At the ML-r2SCAN with HSE06 band edges level, interstitial In in Lu3InO6 (space group R-3) (remark: further charges may be stable) shows an E(0/+1) - E_VBM of 4.17 eV.
At the ML-r2SCAN+rVV10 level, PoI (space group C2/m) shows a hole mass of 0.69 m0.
At the ML-r2SCAN+rVV10 level, the (212) face of Ca2CuCl5 (space group P-1) shows a specific surface energy of 0.29 J m⁻².
At the ML-r2SCAN+rVV10 level, a pair of Ba_Bi and Bi_Ba antisite defects in Ba7Bi3 (space group I4/mmm) (charge: 0) shows a close anti-site pair energy of 2.45 eV.
At the ML-r2SCAN level, amorphous Fe0.54Co0.33Si0.13 (remark: a learned potential made the glass; the modulus is about 15% above a fully relaxed glass's) shows a Young's modulus (Y) of 161 GPa.
According to ML-r2SCAN, ordered SrZn0.25Mg0.75 (space group Pmm2) has a predicted E_g of 0.00 eV.
According to ML-r2SCAN+rVV10, PrH2 (110) [Fm-3m] grown on Sc4C3 (110) [I-43d], coincidence cell 2 (remark: this method failed a lab check) has a work of interfacial separation of 1.88 J m⁻².
At the ML-r2SCAN level, ordered YAgTe1.5S0.5 (space group R-3) shows a high-frequency dielectric constant of 9.2.
At the ML-r2SCAN level, Cs5K4Au (space group I4/mmm) shows a shear modulus of 3.60 GPa.
According to ML-r2SCAN, the (120) surface of K2RbSn2Br9 (space group Pnma) has a valence band maximum below the vacuum level of 6.11 eV.
At the ML-r2SCAN+rVV10 level, monolayer Sb2Te3/Re (10-10) shows a work of separation without relaxation of 3.46 J m⁻².
According to ML-HSE06, NiCo2O6 (space group C2/m) has a high-frequency dielectric constant of 8.6.
According to ML-r2SCAN+rVV10, NaMg4Bi3 (space group R-3m) has a m_e* of 0.131 m0.
At the ML-r2SCAN level, La5Si3 on β-Ga2O3(001) shows an interfacial energy of -3.46 J m⁻².
At the ML-HSE06 with spin–orbit coupling level, the Al0.9375Ga0.0625As0.5625P0.4375/In0.125Al0.375Ga0.5As heterojunction, coherently strained to (001)-oriented In0.375Ga0.625As (remark: this method failed a lab check) shows a valence band offset ΔE_v (positive if lower in In0.125Al0.375Ga0.5As) of -0.39 eV.
At the ML-r2SCAN+rVV10 level, the (101) face of BaZnSb4 (space group P21/c) shows a specific surface energy of 0.54 J m⁻².
According to ML-r2SCAN, the (110) face of TlBi2SbO4(TeO3)2 (space group P-1) has a valence band maximum below the vacuum level of 5.74 eV.
According to ML-r2SCAN+U, SrCa2W2O9 (space group Cmce) has a low-frequency dielectric constant of 13.4.
At the ML-HSEsol level, ZrTeO4 (space group P21/c) shows a predicted E_g of 3.94 eV.
At the ML-r2SCAN level, VIr3 on CdSe(0001) shows an interfacial energy of 1.49 J m⁻².
According to ML-r2SCAN+rVV10 with HSE06 band edges, Pnma CaSnO3(100) on C2/c ZnSiO3(100), fit 2 has a valence band offset ΔE_v (positive if lower in ZnSiO3) of 0.33 eV.
At the ML-r2SCAN level, the (0001) face of ordered Sc1.5Ga0.5N (space group P63/mmc) shows a specific surface energy of 1.97 J m⁻².
At the ML-r2SCAN level, the neutral point defect Va_O in O8Si (space group I4/mmm) (O-rich) shows an energy of formation of 0.29 eV.
According to ML-r2SCAN+rVV10 with HSE06 band edges, SnS (100) [Pnma] on Ca4Sb2O (001) [I4/mmm] has a valence band offset ΔE_v (positive if lower in Ca4Sb2O) of -0.62 eV.